Surrogate-model predictions (not first-principles results):

ML-DFT-r2SCAN gives orthorhombic Fe2MnY3C6 in Amm2 a plasma frequency of 1.9 eV. ML-DFT-HSE06 predicts that tetragonal Ga4Fe2Mg3Te12 in I-42m has an estimated band gap of 1.3 eV.